Estimates, from a fitted model

Columns: ML-estimated high-frequency dielectric constant; ML-estimated static dielectric constant
Sr₂Pd₃F₁₀: 2.41, 5.5
Ba11Ir4O24: 5.4, 17.7
Pb₀.₅₈Sn₀.₄₂Se (Fm-3m): 27.5, 294
Na2HfF6: 1.96, 7.1
Sm2NiO4 (I4/mmm): 4.77, 25.5
SrLaGaSe₄: 6.1, 13.4
NdCrSe₃: 12.2, 20.6
Cl₂O₃: 3.24, 4.76
Al₀.₈₉In₀.₁₁N: 4.36, 9.8
Al₀.₁Ga₀.₉P: 8.9, 11.0
CdCr₂Te₄: 10.4, 13.4
Sr3Dy4Tm6O18: 3.87, 19.6
LiNb₇SiO₂₀: 4.76, 39.6
Mg2Al2Cr2FeSe9: 6.7, 10.9
Cd0.94Zn0.06O (Fm-3m): 5.2, 19.0
Ca₄Na₃N₂F₅: 2.73, 11.2